Machine-learning estimates, not calculations

formula, functional, remark, ideal work of separation (W_sep) [J/m2]
cubic Na₂S(111) deposited on rhombohedral RbSmS₂(0001), ML-r2SCAN+rVV10, -, 0.44
tetragonal BaHI(001) deposited on cubic PbSe(100), ML-r2SCAN+rVV10, -, 0.21
chalcopyrite-type CuPN₂(101) deposited on hexagonal BaAgP(101̄0), ML-r2SCAN+rVV10, -, 1.93
cubic BeSe(110) deposited on rhombohedral LaAlO₃(101̄4), ML-r2SCAN+rVV10, -, 2
cubic FeRh(100) deposited on cubic Ir(111), ML-r2SCAN+rVV10, -, 5.28
tetragonal Mo₅Si₃(100) deposited on orthorhombic Ni₂Si(001), ML-r2SCAN+rVV10, -, 4.09
rhombohedral Bi(011̄5) deposited on fcc Cu(111), ML-r2SCAN+rVV10, -, 1.51
cubic Cu₃TaSe₄(100) deposited on layered perovskite Ca₃Ti₂O₇(100), ML-r2SCAN+rVV10, -, 0.96
cubic PtSn₂(111) deposited on trigonal La₂O₃(011̄1), ML-r2SCAN+rVV10, this method failed a lab check: work of separation, 0.71
layered LiNbO₂(0001) deposited on SiO₂(101) [P4₁2₁2], ML-r2SCAN+rVV10, -, 1.83
hexagonal close-packed Os(0001) deposited on tetragonal Ca₄As₂O(101), ML-r2SCAN+rVV10, this method failed a lab check: work of separation, 1.83
tetragonal Mo₅Si₃(110) deposited on cubic LaPb₃(110), ML-r2SCAN+rVV10, -, 2.32
tetragonal NbAs(103) deposited on rhombohedral KErS₂(0001), ML-r2SCAN+rVV10, this method failed a lab check: work of separation, 0.31
pyrite-type PdSb₂(111) deposited on tetragonal CdAs₂(100), ML-r2SCAN+rVV10, this method failed a lab check: work of separation, 1.65
cubic YPd₃(110) deposited on rhombohedral B(112̄0), ML-r2SCAN+rVV10, this method failed a lab check: work of separation, 3.17
cubic ScAl₃(100) deposited on tetragonal WB(001), ML-r2SCAN+rVV10, -, 3.42